Estimates for ideal, clean interfaces

{"formula": "In (101) (I4/mmm)/BaSiO3 (001) (P2_12_12_1) stack", "xc": "estimated r2SCAN+rVV10", "remark": "this method failed a lab check: work of separation", "work of separation W_sep [J/m2]": 0.56}